The following values are all machine-learning estimates of the named functional's results, rather than calculations or measurements. Some random noise has been added.

With exchange and correlation described by surrogate r2SCAN, the relaxed separation work for a layer of CoAl(110) on a substrate of rock salt-type MgO(001) with N at an areal density of 9.5 nm^-2 sandwiched between them (remark: not checked against measurements) is 1.0 J/m².
The entry for the Ru(0001)/SrF2(110) (fluorite structure) interface after the addition of C at an areal density of 5.3 nm^-2 (remark: this method failed a lab check: a work of adhesion's change between two substrates) records the surrogate r2SCAN+rVV10 work of separation as 0.5 J/m2.
For the relaxed work of adhesion for a film of W(110) on WC-ended W2C(110) (ζ-Fe2N structure) with N impurities at 2.5e14 cm⁻² at the interface (remark: not checked against measurements), the surrogate r2SCAN value is 3.9 J/m2.
Checked the surrogate r2SCAN+rVV10 relaxed film-substrate work of separation for W(110) bonded to rock salt-type NbC(110) with an amount of O equivalent to 0.17 ML in between (remark: this method has passed no lab check, and failed one on pairs that react) and got 3.9 J/m2.
In this work, the relaxed interfacial work of separation for Pb-ended PbTiO3(100) (tetragonal perovskite structure) covered first with B impurities at 1.1e15 cm⁻² and then with Nb(110) (remark: this method failed a lab check: a work of adhesion's change between two substrates) at the surrogate r2SCAN+rVV10 level is about 1.4 J/m².
The surrogate r2SCAN+rVV10 data give the relaxed adhesion energy (work per area to split the interface, minimized over which surface keeps the impurity) for ζ-Fe2N-type V2C(111) covered first with F at a dose of 3.4e14 cm^-2 and then with W(110) (remark: this method has passed no lab check, and failed one on pairs that react) as about 2.8 J/m2.
If you need the interfacial work of separation (both surfaces relaxed, impurity retained by the one that binds it more strongly) for the Pt(111)/SrF2(110) (fluorite structure) interface with 0.36 ML of O (remark: not checked against measurements), surrogate r2SCAN gives 0.26 J/m².
The surrogate r2SCAN interfacial work of separation for the Cr(110)/LaOBr(001) (matlockite structure) boundary decorated with 1.2e15 B atoms per square centimetre (remark: not checked against measurements) is about 0.0 J/m².
For Ba(110)/Sc2O3(110) (bixbyite structure) with 5.1 atoms of B per square nanometre between film and substrate (remark: not checked against measurements), surrogate r2SCAN gives the film-substrate work of separation (including relaxation, with the impurity remaining on the surface where it is more stable) as 0.5 J/m2.
The film-substrate work of separation (including relaxation, with the impurity remaining on the surface where it is more stable) for the interface between In(101) and ScPO4(100) (zircon structure) containing C impurities at 6.1e14 cm⁻² (remark: this method failed a lab check: a work of adhesion's change between two substrates), according to surrogate r2SCAN+rVV10, is about 0.5 J/m².
Next is a film of Pd(111) on tugarinovite-type MoO2(100) with N at a dose of 4.9e14 cm^-2 at the interface (remark: this method has passed no lab check, and failed one on pairs that react), where surrogate r2SCAN+rVV10 puts the work of separation (relaxed separated slabs minus the joined interface, per unit area, with the impurity on its preferred side) at 1.36 J/m2.
The surrogate r2SCAN data give the film-substrate work of separation (including relaxation, with the impurity remaining on the surface where it is more stable) for a layer of Ag(001) on a substrate of fluorite-type CdF2(111) with Ti at 1.17 monolayer coverage sandwiched between them (remark: not checked against measurements) as about 1.5 J/m².
Here the relaxed film-substrate work of separation for the NiAl(110)-on-rock salt-type TaN(110) interface carrying N at a coverage of 0.50 ML (remark: this method has passed no lab check, and failed one on pairs that react) is given by surrogate r2SCAN+rVV10 as 1.5 J/m².
